ML estimates for known or invented materials

IrBi4Ga (I4_1/amd) / ML-r²SCAN / imaginary dielectric function ε2 (interband only) at 0.75 eV 57
Mo6C2PS3 (C2/m) / ML-r²SCAN / imaginary dielectric function ε2 (interband only) at 0.75 eV 37
Sr4SiTeI2 (P2/m) / ML-r2SCAN+rVV10 / imaginary dielectric function ε2 (interband only) at 0.75 eV 2.4
SrIn4 (I4/mmm) / ML-r²SCAN / imaginary dielectric function ε2 (interband only) at 0.75 eV 24
Si2MgPd4As3 (P-4m2) / ML-r²SCAN / imaginary dielectric function ε2 (interband only) at 0.75 eV 42
ErPt3Al5 (Pnma) / ML-r²SCAN / imaginary dielectric function ε2 (interband only) at 0.75 eV 57
PdCu (P6_3/mmc) / ML-r²SCAN / imaginary dielectric function ε2 (interband only) at 0.75 eV 33
LaIrRuAl (R3m) / ML-r²SCAN / imaginary dielectric function ε2 (interband only) at 0.75 eV 43
Sr3Ag4Zn4 (Immm) / ML-r2SCAN+rVV10 / imaginary dielectric function ε2 (interband only) at 0.75 eV 49
La2YAlO (P4/mmm) / ML-r2SCAN+rVV10 / imaginary dielectric function ε2 (interband only) at 0.75 eV 21
Ti2RuGa2 (P4/mbm) / ML-r²SCAN / imaginary dielectric function ε2 (interband only) at 0.75 eV 36
YHfCo2 (P4/mmm) / ML-r²SCAN / imaginary dielectric function ε2 (interband only) at 0.75 eV 13
TbAuAl2 (Im-3m) / ML-r²SCAN / imaginary dielectric function ε2 (interband only) at 0.75 eV 28
La2Pt3PdSi4 (P-4m2) / ML-r²SCAN / imaginary dielectric function ε2 (interband only) at 0.75 eV 40
BiAs (P-3m1) / ML-r²SCAN / imaginary dielectric function ε2 (interband only) at 0.75 eV 39
Ca3MgPt (P-1) / ML-r²SCAN / imaginary dielectric function ε2 (interband only) at 0.75 eV 47
CaScPd4Ag2 (P-6m2) / ML-r²SCAN / imaginary dielectric function ε2 (interband only) at 0.75 eV 38
SiCoRuPt (F-43m) / ML-r²SCAN / imaginary dielectric function ε2 (interband only) at 0.75 eV 23
CaMg2InSi (I4mm) / ML-r²SCAN / imaginary dielectric function ε2 (interband only) at 0.75 eV 7
Ca9Zn17Pd34Pt2 (P2/m) / ML-r²SCAN / imaginary dielectric function ε2 (interband only) at 0.75 eV 51
Ba3Ga4Al2 (P-6m2) / ML-r²SCAN / imaginary dielectric function ε2 (interband only) at 0.75 eV 21
Ta2Nb3Co5As4P6 (R-3m) / ML-r²SCAN / imaginary dielectric function ε2 (interband only) at 0.75 eV 38
Ca7Hf2MgGa4Cu9 (P4mm) / ML-r²SCAN / imaginary dielectric function ε2 (interband only) at 0.75 eV 45
SrCa5Al4ZnSn (P-6m2) / ML-r²SCAN / imaginary dielectric function ε2 (interband only) at 0.75 eV 29